Formula, Symmetry, Case, Functional, Remark, Result
Ag2NaRh3F12, C2221, -, ML-r²SCAN, -, mh 11.2 m0
"ZnxCd1−xSe (x = 0.1875)/Hg0.375Zn0.625S0.3125Te0.6875, pseudomorphic on Zn0.375Cd0.625Se(001)", -, -, ML-HSE06 with spin–orbit coupling, this method failed a lab check, CBM of the second layer relative to the first layer 0.17 eV
GeOTi3, Cmcm, -, ML-r²SCAN, -, intrinsic resistivity at 300 K 47 μΩ-cm
OsPdTi3, C2/m, -, ML-GGA-PBEsol, -, bulk modulus K 186 GPa
Al3Ge2IrLa3, P-62m, -, ML-r²SCAN, -, estimated bandgap energy 0.00 eV
Ag5La4Mg, P4/mmm, -, ML-r²SCAN, -, shear modulus 17.0 GPa
C18H12Cl4MnCs2O6, C2/c, -, ML-r²SCAN+rVV10, -, electron effective mass 6.0 m0
O25P6Sn5, R-3, Sn_{i}, ML-HSE, further charges may be stable, acceptor ionization energy (0/-1) 4.71 eV
amorphous Ti48Ag28Ga24, -, -, ML-r²SCAN with HSE06's shift, a learned potential made the glass; this method failed a lab check, estimated Tauc bandgap Eg 2.44 eV
Ir3N2Pt2, C2/m, -, ML-r²SCAN+rVV10, -, E_form 0.20 eV atom⁻¹
"a-Ge–Sb–Te (11 at.% Ge, 30 at.% Sb and 59 at.% Te)", -, -, ML-r²SCAN+rVV10, a learned potential made the glass, Young's modulus 21.3 GPa
largely disordered Pb3Zr–a-SiO2 interface, -, -, ML-r²SCAN, a learned potential made the glass; this method failed a lab check, effective work function 3.94 eV